Surrogate-model predictions

{"formula": "rock-salt MgO", "case": "La on Mg's site next to Sc on Mg's site", "xc": "surrogate HSE06", "equilibrium binding energy at the valence band's top [eV]": -0.42}
{"formula": "bixbyite Sc2O3", "case": "Al on Sc's site next to C on O's site", "xc": "ML-estimated HSE06", "binding energy when E_F lies at the conduction band's bottom [eV]": 0.37}
{"formula": "4H-SiC", "sg": "P63mc", "case": "nearest-neighbor pair of Sn substituting for Si and Be on the Si site", "xc": "ML-predicted HSE06", "remark": "shallow levels aren't counted", "transition level above valence band (0/-1) [eV]": 0.44}
{"formula": "monoclinic HfO2", "case": "complex of a V_O vacancy and a Na atom at an interstitial site", "xc": "ML-estimated HSE06", "binding energy of the 0 complex [eV]": 1.16}
{"formula": "fluorite CeO2", "case": "N on the O site beside Ga replacing a Ce atom", "xc": "ML-HSE06", "remark": "shallow levels aren't counted", "E(+6/+4) − E_VBM [eV]": 0.64}
{"formula": "diamond-cubic Ge", "case": "Cl-on-Ge substitution adjacent to one N atom in place of a host Ge atom", "xc": "ML-predicted HSE06", "remark": "shallow levels aren't counted", "depth of the +2/+1 level below the CBM [eV]": 0.31}
{"formula": "α-quartz SiO2", "case": "F at an interstitial site directly beside Sc on the Si sublattice", "xc": "ML-predicted HSE06", "binding energy (positive if they attract) (Fermi level at the valence band's top) [eV]": 0.87}
{"formula": "bixbyite Y2O3", "case": "nearest-neighbor pair of an O atom at an interstitial site and As on the Y site", "xc": "ML-HSE06", "neutral binding energy [eV]": 2.87}
{"formula": "InGaZnO4", "sg": "P2/m", "case": "La occupying one Zn site next to the F_O substitutional defect, an ordered alloy", "xc": "estimated HSE06", "neutral-state association energy [eV]": -0.19}
{"formula": "zinc-blende GaAs", "case": "F on As's site next to O on As's site", "xc": "ML-predicted HSE06", "defect-pair binding energy for F_As(0) + O_As(+1) → F_As–O_As(+1) [eV]": 1.06}
{"formula": "2H-MoS2", "case": "O_S-Se_S pair", "xc": "estimated HSE06", "binding energy of the complex formed via O_S(0) + Se_S(0) → O_S–Se_S(0) [eV]": 0.01}
{"formula": "CuAu-I ordered InGaAs2", "sg": "P-4m2", "case": "substitutional Be on the Ga sublattice paired with Na in place of one In atom, an ordered alloy", "xc": "ML-predicted HSE06", "energy gain upon Be_Ga(-1) + Na_In(0) + h⁺ → Be_Ga–Na_In(0) [eV]": 0.27}